Estimates for ideal, clean interfaces

Within surrogate r2SCAN+rVV10, Ba2CaWO6(110) on a SrS(100) substrate is found to have a separation work of 1.32 J m-2.
TiAl(101) on a TiB2(10-11) substrate was studied in surrogate r2SCAN+rVV10, where its separation work equals 3.84 J m-2.
Within surrogate r2SCAN+rVV10, Mo3Si(110) on a Nb3B2(100) substrate is found to have a separation work of 5.22 J m-2.
Within surrogate r2SCAN+rVV10, Al(111) on a Ba3MgNb2O9(0001) substrate (remark: this method failed a lab check: work of separation) is found to have a separation work of 1.27 J m-2.
Within surrogate r2SCAN+rVV10, Fm-3m Ca(110) on Pnma Pd3B(001) is found to have a separation work of 2.81 J m-2.
Within surrogate r2SCAN+rVV10, CoSi2(111) on a Ca2Si(001) substrate (remark: this method failed a lab check: work of separation) is found to have a separation work of 1.82 J m-2.
Within surrogate r2SCAN+rVV10, Au(111) on top of Li2CO3(001) (zabuyelite type) (remark: this method failed a lab check: a work of adhesion's change between two substrates) is found to have an ideal work of separation (W_sep) of 0.44 J m-2.
Within surrogate r2SCAN+rVV10, CoPt(100) on an InGaZnO4(11-20) substrate (remark: this method failed a lab check: work of separation) is found to have a separation work of 1.92 J m-2.
Within surrogate r2SCAN+rVV10, LuNiSb(110) on a GeSe(001) substrate is found to have a separation work of 1.19 J m-2.
NiAl(110) on top of LiCl(110) (rock salt type) was studied in surrogate r2SCAN+rVV10 (remark: this method failed a lab check: a work of adhesion's change between two substrates), where its ideal work of separation (W_sep) equals 0.36 J m-2.
Al3Sc(111) on top of MoC(10−11) (tungsten carbide type) was studied in surrogate r2SCAN+rVV10 (remark: this method has passed no lab check, and failed one on pairs that react), where its ideal work of separation (W_sep) equals 3.35 J m-2.
NbIr(110) on an In(110) substrate was studied in surrogate r2SCAN+rVV10, where its separation work equals 2.99 J m-2.